# Approximate values from a learned model (not first-principles results)

We ran ML-HSE06 on SrSiP2 (C2/c) and found that its estimated VBM–CBM gap is 1.66 eV. When Mn4HgTe8 (manganese mercury telluride) (C2/m) is calculated with ML-HSE06, the estimated VBM–CBM gap is 0.00 eV. When Ac3Bi2Ga3O12 (actinium bismuth gallium oxide) (Ia-3d) is calculated with ML-DD-r²SCANH with spin-orbit coupling, the estimated VBM–CBM gap is 3.88 eV. When RhGe64 (rhodium germanide) (R-3m) is calculated with ML-HSE06, the estimated VBM–CBM gap is 0.04 eV.